formula & method & free energy of segregation to grain boundaries [eV] \\
\hline
Ti impurity in Au at T = 500 K & ML-DFT-r2SCAN & -0.14 \\
Ge impurity in Cu at T = 900 K & ML-DFT-r2SCAN & -0.37 \\
Ta in Rh at 750 K & ML-DFT-r2SCAN & -0.18 \\
Ir impurity in Mo at T = 650 K & ML-DFT-r2SCAN & -1.27 \\
Hf impurity in Cu at T = 800 K & ML-DFT-r2SCAN & -0.83 \\
K impurity in Ti at T = 750 K & ML-DFT-r2SCAN & -0.49 \\
Mo impurity in Al at T = 850 K & ML-DFT-r2SCAN & -0.33 \\
I impurity in Ag at T = 650 K & ML-DFT-r2SCAN & -0.62 \\